Rough figures, taken from calculations and perturbed at random

{"formula": "4H-SiC", "case": "nearest-neighbour pair of a single O interstitial and the Be_Si substitutional defect", "xc": "approximate HSE06", "remark": "Be_Si–O_i can rearrange into a lower defect", "binding energy in the neutral charge state [eV]": 3.21}
{"formula": "rutile SnO2", "case": "nearest-neighbor pair of a H interstitial and a vacancy on the Sn site", "xc": "approximate HSE06", "remark": "the host may rearrange around v_Sn–H_i(0); v_Sn–H_i can rearrange into a lower defect; the host may rearrange around v_Sn(-1); v_Sn can rearrange into a lower defect", "pair binding energy (v_Sn(-1) + H_i(+1) → v_Sn–H_i(0)) [eV]": 2.19}